Machine-learning estimates, not calculations

{"formula": "theta-Al2O3", "case": "As replacing an O atom next to substitutional Li on the Al sublattice", "xc": "ML-HSE06", "remark": "shallow levels aren't counted", "energy of the +2/+1 transition above the valence band top [eV]": 2.11}